Estimates, from a fitted model

# ML-estimated longitudinal sound velocity [km/sec]; ML-estimated mean atomic volume [Å³/atom]; ML-estimated highest phonon frequency [cm⁻¹]; ML-estimated Young's modulus [GPa]
Cl3N = 2.71, 25.0, 995, 11
Ba0.42Ni4Sb5.09Sn6.91 = 4.26, 22.5, 209, 110
PrCdHSe3 = 3.48, 23.5, 864, 52
AlAs0.44Sb0.56 = 5.2, 25.9, 365, 90
ZnGaTeAs = 4.34, 25.2, 252, 80
YPd = 4.20, 21.6, 128, 80
DySiRu = 5.0, 17.95, 357, 160
ErLiPd [P-62m] = 3.43, 19.53, 301, 52
Ti2Al6Pt9Se9 = 4.06, 18.80, 388, 100
Rb2Ge0.95Zn3Si0.05As4 = 3.66, 25.0, 299, 54
NaCd3Sn2P5 = 4.18, 23.4, 347, 64
CO3 = 3.24, 14.00, 1930, 14
Pb4.5Ba1.5Fe8S15 = 3.49, 22.3, 380, 48
LaAgBr4 = 2.85, 29.8, 170, 29
HfAgSb = 3.84, 20.5, 191, 120
Fe1.8Y0.2O3 = 7.6, 10.36, 689, 210
Y2Lu3Br15 = 2.61, 34.2, 229, 24
Rb4ICl3 = 2.78, 39.5, 126, 17
Ba0.42Ni4Sb7.4Sn4.6 = 4.25, 23.1, 217, 110
TaNiGe = 5.0, 14.03, 294, 220
Pd2P = 4.47, 14.28, 348, 64
LuNi0.7Co0.3Sb = 4.41, 19.90, 212, 150
HfSbRh = 4.60, 20.0, 203, 180
Nd4SiO8 = 5.7, 14.43, 852, 150